Task: estimate the ML-r²SCAN result for paired Cu-on-Ag and Ag-on-Cu antisites in CuAgO3 [R-3] (charge: 0).
Answer: energy to exchange two nearby atoms 0.40 eV

Q: What does ML-r²SCAN give for paired Si-on-Fe and Fe-on-Si antisites in diiron silicide [Cmcm] (charge: 0)?
A: The energy to exchange two nearby atoms is 1.30 eV.

Task: estimate the ML-r2SCAN+U result for paired Ga-on-Mn and Mn-on-Ga antisites in brownmillerite Ca2MnGaO5 [Ima2] (charge: 0).
Answer: energy to exchange two nearby atoms 0.98 eV

Task: estimate the ML-r2SCAN+rVV10 result for paired Mg-on-Zn and Zn-on-Mg antisites in MgAl2ZnGeS6 [I-42m] (charge: 0).
Answer: energy to exchange two nearby atoms -0.30 eV

Task: estimate the ML-r²SCAN result for paired Cr-on-Ir and Ir-on-Cr antisites in Cr3Ir5 [Amm2] (charge: 0).
Answer: energy to exchange two nearby atoms 0.26 eV

Task: estimate the ML-r²SCAN result for paired Ce-on-Si and Si-on-Ce antisites in Ce3Si2 [P4/mbm] (charge: 0).
Answer: energy to exchange two nearby atoms 3.34 eV

Q: What does ML-r²SCAN give for paired Ac-on-Ge and Ge-on-Ac antisites in Ac4GeRuO10 [C2/c] (charge: 0)?
A: The energy to exchange two nearby atoms is 3.62 eV.

Task: estimate the ML-r²SCAN result for paired Li-on-Ti and Ti-on-Li antisites in Li2CaTiO4 [I-42m] (charge: 0).
Answer: energy to exchange two nearby atoms 2.27 eV

Q: What does ML-r²SCAN give for paired Al-on-In and In-on-Al antisites in InAl3N4 [Pmn2_1] (charge: 0)?
A: The energy to exchange two nearby atoms is 0.25 eV.

Q: What does ML-r²SCAN give for paired Al-on-Ge and Ge-on-Al antisites in aluminogermanate sodalite Li4Al3Ge3O12I (charge: 0)?
A: The energy to exchange two nearby atoms is 0.80 eV.

Q: What does ML-r²SCAN give for paired Ni-on-Al and Al-on-Ni antisites in YNiAl4Si2 [R-3m] (charge: 0)?
A: The energy to exchange two nearby atoms is 2.31 eV.

Task: estimate the ML-r²SCAN result for Ir and As on each other's sites in Ba2AsIr2Rh3O16 [Cmc21] (charge: 0).
Answer: energy to exchange two nearby atoms 0.22 eV